Learned estimates of DFT results for possibly hypothetical materials (not calculations)

## monolayer phosphorene on IrTe2
ML-r2SCAN+rVV10 results
unrelaxed work of separation W_sep: 0.33 J/m2

## gold (110) contact to 1L-PbI2
ML-r2SCAN+rVV10 results
unrelaxed work of separation W_sep: 0.48 J/m2

## monolayer PtTe2 on HfN(100)
ML-r2SCAN+rVV10 results
unrelaxed work of separation W_sep: 1.59 J/m2

## monolayer h-BN on VS2
ML-r2SCAN+rVV10 results
unrelaxed work of separation W_sep: 0.29 J/m2